This document contains no calculations or measurements, only machine-learned estimates of what each named method would give. Some random noise has been added.

Method: ML-estimated r2SCAN; property: segregation energy (energy change on moving the dopant from inside the semiconductor to its most stable interface site); structure: Sb on the Si sublattice at the junction of Nb3Ga2 (relaxed from COD 1523839) and SiGe(110) (remark: an idealized interface); value: about -1.13 eV.
ML-estimated r2SCAN predicts the best-site segregation energy for a single F interstitial in the interfacial region of ScAl3 (Cu3Au type)/Si(110) (remark: an idealized interface) to be -2.0 eV.
Based on ML-estimated r2SCAN, the interfacial segregation energy for one C atom in an interstitial position at the Mo3Si/Si(111) interface (remark: an idealized interface) is estimated at about -1.02 eV.
Q: What is the ML-estimated r2SCAN dopant segregation energy (positive if the dopant prefers the semiconductor interior to every interface site) for the N interstitial located at the Ge(001)/Nb (bcc) boundary (remark: an idealized interface)? A: -4.57 eV.
If you need the neutral complex binding energy for Bi on the Si sublattice as a nearest neighbour of an interstitial H atom in silicon, ML-estimated HSE06 gives 0.6 eV.
For the segregation energy (negative when the best interface site is more stable than a site inside the semiconductor) for Hf on SiGe(001) with one Li atom in an interstitial position at the interface (remark: an idealized interface), the ML-estimated r2SCAN value is about -0.4 eV.
We consider the first-neighbour pair formed by B at an interstitial site and interstitial W in Ge (Fd-3m), for which the ML-estimated HSE06 binding energy (cost of moving the two defects far apart, all species neutral) is 1.7 eV.
We consider the Cd(0001)/CaO(110) (rock salt structure) interface after the addition of Zr at a dose of 7.1e14 cm^-2 (remark: not checked against measurements), for which the ML-estimated r2SCAN relaxed work of separation (cost per unit area of detaching the film, with the impurity on the more favourable face) is about 2.1 J/m2.
